Within ML-r2SCAN meta-GGA, a (001)-oriented Rh8La2As surface (Amm2) is found to have a surface formation energy of 1.7 J/m².

Al alloyed with B (T = 550 K) was studied in ML-r2SCAN meta-GGA, where its grain boundary segregation free energy equals -0.8 eV.

Within ML-r²SCAN+rVV10, the Bi(0001)/Sr-terminated SrSnO3(010) interface (remark: this method failed a lab check) is found to have a work of separation of 0.4 J/m².

Within ML-r2SCAN meta-GGA, Y4Ir3Ge (Pmm2) is found to have a modulus of rigidity (G) of 31 GPa.